formula	symmetry	functional	cell volume per atom [Å³ per atom]
La<sub>10</sub>FeAl<sub>3</sub>	P6<sub>3</sub>/mmc, No. 194	ML-r2SCAN	30.3